- trigonal SnSrGeF<sub>6</sub> [No. 149]: ML-r2SCAN+U and HSE06 maximum energy harvesting figure of merit 7.97 GPa
- orthorhombic RaOHI [No. 62], (001) face, from the bulk band edges: ML-r2SCAN+rVV10 CBM depth below vacuum 1.63 eV
- monoclinic Ta<sub>4</sub>Cu<sub>2</sub>O<sub>11</sub> [No. 5]: ML-r2SCAN+U elastic modulus c<sub>66</sub> 56.1 GPa
- Ni2SnTe3 [P21]: ML-r2SCAN+rVV10 total density of states (TDOS) at E<sub>F</sub> 0.460 per eV per atom
- trigonal PbRuV<sub>4</sub>NbO<sub>11</sub> [No. 163]: ML-r2SCAN+U shifted to the HSE06 gap direct optical absorption onset E<sub>onset</sub> at 1 μm⁻¹ 1.53 eV
- orthorhombic Sr<sub>3</sub>Ge<sub>5</sub> [No. 63]: ML-DFT-r2SCAN energy width ΔE of the hyperbolic window 0.000 eV
- rhombohedral PdFeNi<sub>2</sub>Ge<sub>2</sub> [No. 160]: ML-DFT-r2SCAN interband ε<sub>2</sub> at 1 eV 34.6
- CaPd2Au3 [P6/mmm]: ML-DFT-r2SCAN cohesive energy per atom with spin-orbit coupling (SOC) 4.00 eV atom⁻¹